Estimates for ideal, clean interfaces

Crystal; Method; Remark; Work of separation [J/m²]
rhombohedral RbSmS2(0001) grown on tetragonal CuInSe2(110); ML-predicted r2SCAN+rVV10; -; 0.25
hexagonal Hf(10-11) grown on trigonal ZrS2(0001); ML-predicted r2SCAN+rVV10; this method failed a lab check: work of separation; 2.29
cubic BaZrO3(110) grown on tetragonal BaTiO3(210); ML-predicted r2SCAN+rVV10; -; 1.54
Fm-3m ScS(100) on Cmcm ZrSi2(010); ML-predicted r2SCAN+rVV10; -; 2.98
tetragonal Ir3Si(101) grown on tetragonal V5Si3(101); ML-predicted r2SCAN+rVV10; -; 5.02
orthorhombic PtGe(001) grown on FeB-type ZrGe(110); ML-predicted r2SCAN+rVV10; -; 2.19
Ir(001) on CoSi(110) (FeSi structure); ML-predicted r2SCAN+rVV10; this method has passed no lab check, and failed one on pairs that react; 4.52
NaTl-type LiGa(100) grown on cubic TiRu(100); ML-predicted r2SCAN+rVV10; -; 4.14